Predictions of a model fitted to DFT

1. double perovskite Sr2MgUO6, temperature: 300 K: ML-r2SCAN lattice component of thermal diffusivity 1.23 mm²/s
2. β-Zr$_2$N$_2$S, evaluated at temperature T = 300 K: ML-r2SCAN lattice component of thermal diffusivity 8.8 mm²/s
3. monoclinic Cu$_2$HgGeSeS$_3$ [Cm], evaluated at temperature T = 300 K: ML-r2SCAN lattice component of thermal diffusivity 0.83 mm²/s
4. triclinic CuCoV$_2$O$_7$ [P1], evaluated at temperature T = 300 K: ML-r2SCAN+U lattice component of thermal diffusivity 1.04 mm²/s